A fitted model's guesses for possibly hypothetical materials:

formula, theory, remark, n-type barrier height [eV]
Fd-3m LaRh2(111) on P213 RuGe(100), ML-r²SCAN+rVV10 with HSE06 band edges, this method failed a lab check, 0.39
hexagonal Pm(0001)/cubic GaP(110) Schottky contact, ML-r²SCAN+rVV10 with HSE06 band edges, this method failed a lab check; 4f levels left out, 1.17
"cubic LaRh₂(110)/cubic RbHgF₃(110) Schottky contact, fit 2", ML-r²SCAN+rVV10 with HSE06 band edges, this method failed a lab check, -0.02
AuCu3-type TmIn₃(110)/hexagonal LaSeF(10-10) Schottky contact, ML-r²SCAN+rVV10 with HSE06 band edges, this method failed a lab check; 4f levels left out, 0.04
Fm-3m HfN(100) on P42/mbc PdSe(001), ML-r²SCAN+rVV10 with HSE06 band edges, this method failed a lab check, 0.23
Pm-3n Nb3Pt(100) on R-3 Y6WO12(10-11), ML-r²SCAN+rVV10 with HSE06 band edges, this method failed a lab check, 0.37
R-3m MoB2(10-14) on Fd-3m ZnCr2O4(100), ML-r²SCAN+rVV10 with HSE06 band edges, this method failed a lab check, 2.11
Pnma Co2Si(001) on R-3c InF3(01-12), ML-r²SCAN+rVV10 with HSE06 band edges, this method failed a lab check, 0.96
tetragonal CoGa₃(100)/monoclinic VS₄(11-1) Schottky contact, ML-r²SCAN+rVV10 with HSE06 band edges, this method failed a lab check, 0.94
orthorhombic LaRh(001)/cubic AlP(110) Schottky contact, ML-r²SCAN+rVV10 with HSE06 band edges, this method failed a lab check, 0.70
fcc Ag(111)/fluorite-type HgF₂(100) Schottky contact, ML-r²SCAN+rVV10 with HSE06 band edges, this method failed a lab check, 0.21
cubic SrMg(110)/hexagonal BaNiO₃(10-10) Schottky contact, ML-r²SCAN+rVV10 with HSE06 band edges, this method failed a lab check, 0.46